Output of a DFT surrogate for real and hypothetical materials (not simulated directly).

We ran an ML model of a dielectric-dependent hybrid with spin–orbit coupling on KTa0.75Sb0.25O3/SrSnO3 on KTaO3(001) (remark: this method failed a lab check) and found that its electron barrier from the first layer into the second is 0.19 eV.